Estimates, from a fitted model

For each compound: ML-estimated elastic constant c33 [GPa]; ML-estimated atomic volume Ω [Å³]; ML-estimated modulus of elasticity [gigapascals]; ML-estimated formation enthalpy [eV/atom]; ML-estimated volume modulus [gigapascals]
YFe₂B₂C 270 10.98 230 -0.45 178
Re₀.₉₅W₀.₀₅ 652 14.72 450 -0.03 372
Rb₃NiH₅ 34 19.42 23 -0.27 14.1
HLiSO₄ 57 11.55 35 -1.72 24.6
I4/mmm HoLi₂B₂N 210 11.17 200 -0.81 108
Al₂B₂CSm 290 12.51 260 -0.49 148
I4/mcm AlMo₅Ge₂ 380 14.92 290 -0.23 225
Li₂In₂Ga₂Te₄S₃ 55 27.1 42 -0.77 32.6
Ti₂SiSb₂Mo₉ 350 15.98 250 -0.25 217
Ni₂W₃O₈ 280 10.60 180 -1.75 186
F₂ 11 15.15 9 -0.22 4.01
CrTlO2 230 13.27 130 -1.70 116
I4/mcm Mo₅SiP₂ 390 14.12 310 -0.49 251
Ca₂Ni₂As₂C₄S₁₇ 42 21.9 35 -0.44 23.5
ordered RbCoMo₀.₅W₁.₅O₆ 130 14.16 100 -2.04 85
MnGe₂ 200 15.04 150 -0.07 93
S₅GeBi₂ 66 24.0 49 -0.38 35.4
SrBrCl 56 28.6 39 -2.71 34.9
YBMo 220 16.40 180 -0.35 138